zirconium sulfide ZrS2 (P-3m1, no. 164), aluminum replacing zirconium by ML-r2SCAN+rVV10, against HSE06's band edges -> defect's deepest level, from the nearer band edge 0.360 eV
strontium tin nitride Sr4SnN4 (P21/c, no. 14), oxygen interstitial by ML-r2SCAN, against HSE06's band edges -> defect's deepest level, from the nearer band edge 0.62 eV
barium tin oxide Ba3SnO4 (Pmn21, no. 31), nickel interstitial by ML-r2SCAN, against HSE06's band edges -> defect's deepest level, from the nearer band edge 1.35 eV
strontium aluminum phosphide Sr3Al2P4 (C2/c, no. 15), zirconium replacing aluminum by ML-r2SCAN, against HSE06's band edges -> defect's deepest level, from the nearer band edge 0.59 eV
Ge1 Mg1 P2 (Pna21, no. 33), copper replacing magnesium by ML-r2SCAN, against HSE06's band edges -> defect's deepest level, from the nearer band edge 0.69 eV
zirconium tin oxide ZrSnO4 (Cmmm, no. 65), yttrium replacing zirconium by ML-r2SCAN, against HSE06's band edges -> defect's deepest level, from the nearer band edge 0.65 eV
BaCr3Ag8RhS11 (P-1), interstitial C by ML-r2SCAN+rVV10, against HSE06's band edges -> defect's deepest level, from the nearer band edge 0.482 eV
Y3SbO6 (I213), Ca on Y's site by ML-r2SCAN, against HSE06's band edges -> defect's deepest level, from the nearer band edge 1.15 eV
Be2 O4 Si1 (R-3, no. 148), bromine interstitial by ML-r2SCAN, against HSE06's band edges -> defect's deepest level, from the nearer band edge 3.26 eV
ordered ZnS0.25Se0.75 (P3m1, no. 156), potassium interstitial by ML-r2SCAN+rVV10, against HSE06's band edges -> defect's deepest level, from the nearer band edge 0.295 eV
In2O3 (C2/m), Cr on In's site by ML-r2SCAN, against HSE06's band edges -> defect's deepest level, from the nearer band edge 0.89 eV
As1 Mg4 N6 Nb1 (Cc, no. 9), vanadium replacing niobium by ML-r2SCAN, against HSE06's band edges -> defect's deepest level, from the nearer band edge 0.76 eV
LiBeSnPN4 (I-4), interstitial F by ML-r2SCAN, against HSE06's band edges -> defect's deepest level, from the nearer band edge 1.61 eV
β-BiTaO4, sulfur interstitial by ML-r2SCAN, against HSE06's band edges -> defect's deepest level, from the nearer band edge 1.96 eV
calcium tin oxide Ca6Sn2O (Fm-3m, no. 225), nickel interstitial by ML-r2SCAN, against HSE06's band edges -> defect's deepest level, from the nearer band edge 0.173 eV
ordered In0.5Al0.5N (Pmc21, no. 26), cobalt replacing indium by ML-r2SCAN, against HSE06's band edges -> defect's deepest level, from the nearer band edge 0.87 eV
O7 Si2 Y2 (C2/m, no. 12), hydrogen interstitial by ML-r2SCAN, against HSE06's band edges -> defect's deepest level, from the nearer band edge 2.44 eV
ordered In0.5Al0.5As0.5P0.5 (R3m, no. 160), lithium replacing aluminum by ML-r2SCAN, against HSE06's band edges -> defect's deepest level, from the nearer band edge 0.53 eV
bismuth molybdenum oxide Bi14MoO24 (P1, no. 1), hydrogen interstitial by ML-r2SCAN, against HSE06's band edges -> defect's deepest level, from the nearer band edge 0.83 eV
gallium oxide GaO (Imm2, no. 44), indium interstitial by ML-r2SCAN, against HSE06's band edges -> defect's deepest level, from the nearer band edge 0.62 eV
Al2 O5 Si1 (Pnnm, no. 58), potassium interstitial by ML-r2SCAN, against HSE06's band edges -> defect's deepest level, from the nearer band edge 1.27 eV
orthorhombic BaSiO3, selenium replacing silicon by ML-r2SCAN, against HSE06's band edges -> defect's deepest level, from the nearer band edge 2.86 eV
Sr2ZnO3 (C2/c), interstitial O by ML-r2SCAN, against HSE06's band edges -> defect's deepest level, from the nearer band edge 1.82 eV
Zn6Sn6Hg3Se5S10 (Cmc21), N on S's site by ML-r2SCAN+rVV10, against HSE06's band edges -> defect's deepest level, from the nearer band edge 0.251 eV